{"formula": "Cu2KGaTe4", "sg": "I-4", "xc": "ML-r²SCAN+rVV10", "formation enthalpy [eV per atom]": -0.35}
{"formula": "Rb2Cr2TiSe6", "sg": "C2/m, #12", "case": "substitutional As impurity at the Se site, in the growth that favours it most", "xc": "ML-r²SCAN with HSE06 band edges", "remark": "further charges may be stable", "midgap formation energy [eV]": 0.88}
{"formula": "Mg3Sb2S6", "sg": "C2", "xc": "ML-r²SCAN", "r2SCAN electronic dielectric constant": 6.47}
{"formula": "CuPt2Te2(1 0 1) surface", "sg": "Ibam, #72", "xc": "ML-BEEF-vdW, on RPBE's structures", "BEEF-vdW hydrogen adsorption energy E_ads [eV]": -0.02}
{"formula": "AlO2", "sg": "P-1, #2", "xc": "ML-HSE", "predicted band gap [eV]": 5.45}
{"formula": "TiY2GaB2", "sg": "P6_3/mmc, #194", "xc": "ML-r²SCAN", "plasma frequency ωp [eV]": 3.59}
{"formula": "Lu2MoSe4S2", "sg": "P1, #1", "case": "neutral Mo vacancy defect, Mo-rich", "xc": "ML-r²SCAN", "formation energy E_f [eV]": 5.32}
{"formula": "Mn5Pd6", "sg": "C2/m", "xc": "ML-r²SCAN", "remark": "without LO-TO splitting", "highest optical phonon frequency at Γ [1/cm]": 231}
{"formula": "SbFe2V2O9", "sg": "P1", "xc": "ML-r²SCAN+U+rVV10", "hole effective mass [m_e]": 15.2}
{"formula": "TiAl (101) deposited on SrO-terminated SrTiO3 (001) (cubic perovskite type)", "xc": "ML-r²SCAN+rVV10 with HSE06 band edges", "Schottky barrier Φn [eV]": 0.04}
{"formula": "Al", "case": "germanium dissolved at low concentration", "xc": "ML-r²SCAN", "dissolution energy from the elemental solute [eV]": 0.68}
{"formula": "Bi (0001) deposited on LiYF4 (101) (scheelite type)", "xc": "ML-r²SCAN+rVV10 with HSE06 band edges", "Schottky barrier Φn [eV]": 4.20}